Predictions of a model fitted to DFT for materials that may not exist (not simulated directly).

## CuNb2O6 in P-1, at 300 K
ML-DFT-r2SCAN results
phonon thermal conductivity: 8.0 W/(m K)

## Tm2ZnO6 in P321, evaluated at temperature T = 300 K
ML-DFT-r2SCAN results
phonon thermal conductivity: 4.1 W/(m K)

## MgHfV2O8 in I-4m2, at 300 K
ML-DFT-r2SCAN results
phonon thermal conductivity: 3.28 W/(m K)

## Ga2Te2S in Cc, evaluated at temperature T = 300 K
ML-r²SCAN+rVV10 results
phonon thermal conductivity: 3.10 W/(m K)

## Sm2RbCsO4 in R3, evaluated at temperature T = 300 K
ML-DFT-r2SCAN results
phonon thermal conductivity: 3.27 W/(m K)

## Li2CrSi4O10 in P-1, at 300 K
ML-r²SCAN+U results
phonon thermal conductivity: 2.42 W/(m K)

## PbSe2 in Pnnm, evaluated at temperature T = 300 K
ML-DFT-r2SCAN results
phonon thermal conductivity: 0.80 W/(m K)

## MoScO4Cl in P-1, evaluated at temperature T = 300 K
ML-DFT-r2SCAN results
phonon thermal conductivity: 2.16 W/(m K)